1. (103)-oriented Fe₃Rh₂C surface [P4/mmm]: ML-DFT-r2SCAN work function φ 4.70 eV